Machine-learning estimates, not calculations

Task: estimate the ML-estimated r2SCAN+rVV10 result for rhombohedral MoB<sub>2</sub>(10-14) on top of hexagonal Mo<sub>2</sub>GaC(0001).
Answer: work of separation W<sub>sep</sub> 4.92 J/m^2

Task: estimate the ML-estimated r2SCAN+rVV10 result for hexagonal Nb<sub>2</sub>GaC(0001) on top of rhombohedral InSe(0001) (remark: this method failed a lab check: work of separation).
Answer: work of separation W<sub>sep</sub> 2.23 J/m^2

Q: What does ML-estimated r2SCAN+rVV10 give for the Al<sub>3</sub>Sc(111)/Si-terminated FeSi-structured CoSi(111) interface (remark: this method has passed no lab check, and failed one on pairs that react)?
A: The work of separation W<sub>sep</sub> is 3.27 J/m^2.

Task: estimate the ML-estimated r2SCAN+rVV10 result for P-31m CdAs2O6(10-10) on P212121 ZnO2H2(001).
Answer: work of separation W<sub>sep</sub> 1.45 J/m^2

Task: estimate the ML-estimated r2SCAN+rVV10 result for tetragonal VNi<sub>3</sub>(001) on top of cubic HfN(100).
Answer: work of separation W<sub>sep</sub> 3.29 J/m^2

Task: estimate the ML-estimated r2SCAN+rVV10 result for tetragonal Mo<sub>2</sub>B(211) on top of tetragonal CuAu(110).
Answer: work of separation W<sub>sep</sub> 3.36 J/m^2

Q: What does ML-estimated r2SCAN+rVV10 give for tetragonal MoO<sub>2</sub>(001) on top of ferroelectric orthorhombic HfO<sub>2</sub>(100) (remark: this method failed a lab check: work of separation)?
A: The work of separation W<sub>sep</sub> is 3.31 J/m^2.

Q: What does ML-estimated r2SCAN+rVV10 give for cubic SrPd<sub>2</sub>(110) on top of rhombohedral B<sub>13</sub>C<sub>2</sub>(01-12)?
A: The work of separation W<sub>sep</sub> is 3 J/m^2.